Predictions of a model fitted to DFT for possibly hypothetical materials.

* AgBe₂GaTe₄ [I4̄2m, No. 121]: ML-HSE06 refractive index 2.80